Approximate values from a learned model for known or invented materials

When AgMgSF [P4/nmm, No. 129] is calculated with ML-r²SCAN, the electronic permittivity by r2SCAN is 4.9.
When RbGa2KO4 [P-3m1, No. 164] is calculated with ML-r²SCAN, the electronic permittivity by r2SCAN is 3.2.